A fitted model's guesses for possibly hypothetical materials:

Task: estimate the ML-r2SCAN meta-GGA result for a neutral Ga vacancy in Ga6Cu7Zn16 (Fm-3m) (Ga-rich).
Answer: E_f 0.55 eV